## ZnV₂Lu₂As₂O₁₂ in P1̄
ML-r²SCAN+U and HSE06 results
clamped-ion dielectric permittivity ε(∞): 3.87

## Cd3Cr8GeS16 in P-4m2
ML-HSE06 results
clamped-ion dielectric permittivity ε(∞): 8.0

## Mo₃Zn₁₀Na₄O₂₁ in Cm
ML-HSE06, on the structure from r²SCAN+U results
ε_∞ (HSE06): 3.26

## CeCrCuO₃ in R3m
ML-r2SCAN results
clamped-ion permittivity ε_∞ computed with the r2SCAN functional: 6.84

## ordered K₀.₂₅Na₀.₇₅Ni₂CoO₄ in Cmmm
ML-HSE06 results
clamped-ion dielectric permittivity ε(∞): 4.87

## Co2VO3(BiO4) in P2/m
ML-r²SCAN+U and HSE06 results
clamped-ion dielectric permittivity ε(∞): 5.34

## KBa2AlTe4 in Pnma
ML-HSE06, on the structure from r²SCAN+rVV10 results
ε_∞ (HSE06): 5.34

## CoZn₂TeO₆ in C2/c
ML-r²SCAN+U and PBEsol+U results
clamped-ion dielectric permittivity ε(∞): 4.54

## MnC₆N₂H₄Br₂ in P2₁
ML-HSE06 results
clamped-ion dielectric permittivity ε(∞): 3.07

## NiAg₂F₄ in Cmmm
ML-HSE06 results
clamped-ion dielectric permittivity ε(∞): 2.69

## Ca₄TeSeSO in C2
ML-HSE06 results
clamped-ion dielectric permittivity ε(∞): 4.84

## ZrZnO₃ in C2/c
ML-r2SCAN results
clamped-ion permittivity ε_∞ computed with the r2SCAN functional: 4.23

## Pd₃SrS₃O in P6₃mc
ML-HSE06, on the structure from r²SCAN results
ε_∞ (HSE06): 7.99

## CsC4O3N2H4Br in P21/c
ML-r2SCAN results
clamped-ion permittivity ε_∞ computed with the r2SCAN functional: 2.62

## MgTlCl₃ in P3
ML-r2SCAN results
clamped-ion permittivity ε_∞ computed with the r2SCAN functional: 3.40

## AlKTe₂ in Fdd2
ML-HSE06 results
clamped-ion dielectric permittivity ε(∞): 4.91

## YHgS₂ in R3̄m
ML-r²SCAN and r²SCAN+rVV10 results
clamped-ion dielectric permittivity ε(∞): 5.82

## WNb2O8 in P-1
ML-PBEsol+U results
clamped-ion dielectric permittivity ε(∞): 5.40

## CuGe₂F₆ in P2₁/c
ML-r²SCAN+U and HSE06 results
clamped-ion dielectric permittivity ε(∞): 2.49

## Be₄N₃Ag in P4̄m2
ML-r2SCAN results
clamped-ion permittivity ε_∞ computed with the r2SCAN functional: 5.69

## SnCu₃O₅ in P2₁2₁2₁
ML-HSE06 results
clamped-ion dielectric permittivity ε(∞): 4.80

## RbGe₃AsO₉ in P6̄c2
ML-r2SCAN results
clamped-ion dielectric permittivity ε(∞): 2.97

## ordered Sr₂SiTe₀.₅Se₁.₅S₂ in Pnma
ML-HSE06 results
clamped-ion dielectric permittivity ε(∞): 5.12

## CuK₂AsCl₆ in C2
ML-r2SCAN results
clamped-ion permittivity ε_∞ computed with the r2SCAN functional: 4.25